At the ML-r²SCAN level, LaTi2Fe7Ir5 in C2/m, #12 shows a heat of formation of -0.37 eV/atom. At the ML-r2SCAN+rVV10 level, Ho3Pt2 in R-3m, #166 shows a heat of formation of -1.14 eV/atom. At the ML-r²SCAN level, Co2TaGe in P63/mmc shows a heat of formation of -0.21 eV/atom. At the ML-r²SCAN level, La4ZrCu2Sn6Rh9 in Cm, #8 shows a heat of formation of -0.74 eV/atom.